{"compound": "CaZnGaF7", "space_group": "P2_1/c, No. 14", "method": "ML-DFT (r2SCAN)", "static dielectric constant": 7.4}
{"compound": "OsW2Co2NbB3 (010) surface", "space_group": "Amm2, No. 38", "method": "ML-DFT (r2SCAN)", "γ_surf [J/m²]": 3.36}
{"compound": "Hf4AlC2N", "space_group": "P6_3mc, No. 186", "method": "ML-DFT (r2SCAN)", "shear modulus μ [GPa]": 144}
{"compound": "C14H19NO (110) surface", "space_group": "Pc, No. 7", "method": "ML-r2SCAN+rVV10", "E_vac − E_VBM [eV]": 5.18}